Within an ML model of a dielectric-dependent hybrid + spin-orbit coupling, the interface of AgNbO₃ with LaSc₀.₂₅Al₀.₇₅O₃, pseudomorphic on K₀.₅Na₀.₅Ta₀.₇₅Nb₀.₂₅O₃(001) (remark: this method failed a lab check) is found to have a VBO (first layer relative to the second layer) of 0.85 eV.